Surrogate-model predictions

Within ML-predicted HSE06, the nearest-neighbour configuration of an extra Li atom between lattice sites and a single Te atom replacing O in monoclinic HfO2 is found to have a neutral binding energy of 0.46 eV.